Estimated by a model fitted to DFT

[ML-predicted r²SCAN+rVV10] monoclinic TiO(001) on top of hcp Os(0001): ideal work of separation (W_sep) = 3.5 J/m²
[ML-predicted r²SCAN+rVV10] CsCl-type PrHg(100) on top of cubic TaN(100): ideal work of separation (W_sep) = 2.1 J/m²